Estimated by a model fitted to DFT

Calculations on a complex of C-site N and interstitial Cr in beta-SiC with surrogate DFT-HSE06 yield an E_bind (isolated defects minus complex) for N_C (q = +1) + Crᵢ (q = +2) ⇌ (N_C–Crᵢ) (q = +3) of -0.99 eV.
With estimated DFT-HSE06, we obtain for Fe on Al's site next to Zr on Al's site in alpha-Al2O3 in R-3c (remark: shallow levels aren't counted) a charge-state transition level (2-/-) referenced to the VBM of 7.24 eV.
With estimated DFT-r2SCAN, we obtain for Si migration by the interstitial mechanism in Ga2O3 in C2/m (β-phase, charge 0) a migration barrier of 0.55 eV.
With surrogate DFT-HSE06, we obtain for Cu migration by the interstitial mechanism in C in Fd-3m (diamond-cubic, charge -1) a migration barrier of 1.54 eV.